| formula | method | GB segregation free energy [eV] |
|---|---|---|
| Br in Ag at 700 K | ML-r2SCAN | -0.51 |